intermetallic Ba4InAl3 [Pmm2, orthorhombic] by ML-r²SCAN → bare plasma frequency ωpl 2.07 eV
intermetallic BaMg4Ag2 [P4_2/mnm, tetragonal] by ML-r²SCAN → bare plasma frequency ωpl 4.27 eV
intermetallic MnPd3Ga4 [Pm, monoclinic] by ML-r²SCAN → bare plasma frequency ωpl 4.10 eV
Zn2In2Fe4SnAu [Pmmn, orthorhombic] by ML-r²SCAN → bare plasma frequency ωpl 3.57 eV
Pd4Ag3Hg [R-3m] by ML-r²SCAN → bare plasma frequency ωpl 5.69 eV
Mg2Hf2HgB7 [P-3m1] by ML-r²SCAN → bare plasma frequency ωpl 4.17 eV
intermetallic CrMnCoBe [F-43m, cubic] by ML-r²SCAN → bare plasma frequency ωpl 2.37 eV
TaTi2C2 [R-3m] by ML-r²SCAN → bare plasma frequency ωpl 3.77 eV
intermetallic La2YRh [C2/m, monoclinic] by ML-r²SCAN → bare plasma frequency ωpl 2.41 eV
Mo2FeAl4B2 [Pmmn] by ML-r²SCAN → bare plasma frequency ωpl 2.15 eV
La6Zn3Fe15As9Ir [R-3m, rhombohedral] by ML-r²SCAN → bare plasma frequency ωpl 1.46 eV
Nb6O16Ge7 [Fm-3m] by ML-r²SCAN → bare plasma frequency ωpl 1.14 eV